Machine-learning estimates, not calculations

Crystal & Functional & Ideal work of separation (W_sep) [J m⁻²] \\
\hline
cubic HoTl(110) deposited on Chevrel-phase Mo₃Te₄(101̄1) & ML-predicted r²SCAN+rVV10 & 1.6 \\
tetragonal CaMoO₄(101) deposited on tetragonal ZnCN₂(110) & ML-predicted r²SCAN+rVV10 & 0.9 \\